ML estimates for real and hypothetical materials (not simulated directly)

When LaY5Mg4 (space group P4/mmm) is calculated with ML-DFT-r2SCAN, the heat of formation is -0.06 eV/atom.

When the junction between LaAl0.25Y0.75O3 and Ca0.5Pb0.5SnO3 grown on PbHf0.25Sn0.75O3(001) is calculated with an ML model of a dielectric-dependent hybrid+SOC (remark: this method failed a lab check), the valence-band edge of LaAl0.25Y0.75O3 above that of Ca0.5Pb0.5SnO3 is -0.58 eV.

When P6/mmm VB2(10-11) on Fd-3m Si(110) is calculated with ML-r2SCAN+rVV10 (remark: this method failed a lab check), the W_sep is 2.46 J m⁻².

We ran ML-DFT-r2SCAN on Se3Bi (space group P4mm) and found that its heat of formation is -0.13 eV/atom.